{"compound": "Li₃TiH (100)", "space_group": "Pm3̄m", "method": "ML-r2SCAN", "surface energy [J/m²]": 0.66}
{"compound": "a-Mg₀.₈Al₀.₂O₀.₉₄N₀.₁/InAs heterojunction", "method": "ML-r2SCAN with hybrid band edges", "remark": "a learned potential made the glass; this method failed a lab check", "electron barrier [eV]": 2.70}
{"compound": "MnGeTe₃", "space_group": "C2/m", "method": "ML-r2SCAN", "bulk modulus [GPa]": 20.4}
{"compound": "Bi₂Te₂Se(0001)/Si(111) heterojunction, lattice match 2", "method": "ML-r2SCAN+rVV10 with HSE06 band edges", "valence offset (film less substrate) [eV]": -0.20}
{"compound": "TlGaCr₂O₈", "space_group": "C2/m", "method": "ML-r2SCAN+U", "formation energy [eV per atom]": -1.70}
{"compound": "Y₆Ti₆Sn₅C₁₀", "space_group": "Amm2", "method": "ML-r2SCAN", "plasma frequency [eV]": 3.20}
{"compound": "Dy3CuGeSe7", "space_group": "P63", "system": "temperature: 300", "method": "ML-r2SCAN", "mean lattice thermal conductivity with one isotope of each element at 300 K by the Boltzmann equation in r2SCAN [W/(m K)]": 1.06}
{"compound": "Ba₂GeSe", "space_group": "C2/m", "method": "ML-HSE06", "predicted band gap [eV]": 0.00}
{"compound": "MgMnCrO(PO₄)₂", "space_group": "P1̄", "method": "ML-r2SCAN+U", "hole mass [m_e]": 6.6}
{"compound": "CsCd2AlTe4", "space_group": "C2221", "method": "ML-r2SCAN", "electronic permittivity by r2SCAN": 6.17}
{"compound": "amorphous As41Sb15Se44", "method": "ML-r2SCAN+D3", "remark": "a learned potential made the glass", "formation energy [eV/atom]": -0.02}
{"compound": "NaLaSe₂", "space_group": "I4/mcm", "method": "ML-r2SCAN+rVV10", "mean electron effective mass [electron masses]": 0.53}